# Output of a DFT surrogate for materials that may not exist

## YSc₃Mn₄Co₃P₈Pd [P4/nmm]
ML-r²SCAN results
ħω_p: 2.2 eV

## TaRh4B [P6/mmm]
ML-r²SCAN results
ħω_p: 4.1 eV

## HfAl₅V₂SiIr₂ [I4/mmm]
ML-r²SCAN results
ħω_p: 2.7 eV

## Pt₃Ge₅ [Pm]
ML-r²SCAN results
ħω_p: 3.7 eV

## Y₅Zn₅Cu₄Ni₂Au₄ [Fmmm]
ML-r²SCAN results
ħω_p: 4.0 eV

## Sc₃Pt₇Zr₂ [R3̄m]
ML-r²SCAN results
ħω_p: 3.1 eV

## Ra₂CaPaO₆ [C2/m]
ML-r²SCAN results
ħω_p: 1.2 eV

## Y5Sr2Zn4 [C2/m]
ML-r²SCAN results
ħω_p: 1.9 eV

## BaLaAg₃ [Cmcm]
ML-r²SCAN results
ħω_p: 3.0 eV

## MgRh₂Ge₂ [P4/mbm]
ML-r²SCAN results
ħω_p: 4.1 eV

## Y₂B₃In₉ [P6₃/m]
ML-r2SCAN, from the Fermi surface results
mean intraband plasma frequency: 3.8 eV

## Zr₃Sn₅NO₃ [P4̄m2]
ML-r²SCAN results
ħω_p (r²SCAN): 4.9 eV

## CaRhO₃ [Cmmm]
ML-r2SCAN+U results
ħω_p: 1.5 eV

## ScFeZn₄ [F4̄3m]
ML-r²SCAN results
ħω_p: 2.5 eV

## Mg₃Ti₂₆Si₂Sn₁₂Rh₆ [I4mm]
ML-r²SCAN results
ħω_p: 1.6 eV

## Sr2Ba3InGa4 [P-4m2]
ML-r²SCAN results
ħω_p: 2.5 eV